# Surrogate-model predictions for known or invented materials (not simulated directly)

B₆Mg₂O₁₃Zn₂ in P-1; ML-r2SCAN, quasi-harmonic to first order; mean linear thermal expansion at 300 K by r2SCAN: 4.8 10⁻⁶/K
Hf2TiNi11B6 in Pc; ML-r2SCAN, quasi-harmonic to first order; mean linear thermal expansion at 300 K by r2SCAN: 8.6 10⁻⁶/K
Ga₃Nd₂O₉Sc in C2/m; ML-r2SCAN; mean linear thermal expansion at 300 K: 7.0 ppm/K
BaSe₂ in Pnnm; ML-r2SCAN, quasi-harmonic to first order; mean linear thermal expansion at 300 K by r2SCAN: 15.5 10⁻⁶/K
CGe in F-43m; ML-r2SCAN; mean linear thermal expansion at 300 K: 3.2 ppm/K
GeTc₂V in Fm-3m; ML-r2SCAN; mean linear thermal expansion at 300 K: 7.1 ppm/K
NbO₇Y₃ in C222₁; ML-r2SCAN; mean linear thermal expansion at 300 K: 4.8 ppm/K
CaO₃Si in P-1; ML-r2SCAN; mean linear thermal expansion at 300 K: 8.9 ppm/K
Cu₃Ga in Pm-3m; ML-r2SCAN; mean linear thermal expansion at 300 K: 17.3 ppm/K
Ni3ZnN in Cmcm; ML-r2SCAN; mean linear thermal expansion at 300 K: 11.9 ppm/K
BaMg₂Pt in Cmcm; ML-r2SCAN, quasi-harmonic to first order; mean linear thermal expansion at 300 K by r2SCAN: 16.4 10⁻⁶/K
As₂CsNi₂ in I4/mmm; ML-r2SCAN, quasi-harmonic to first order; mean linear thermal expansion at 300 K by r2SCAN: 18.8 10⁻⁶/K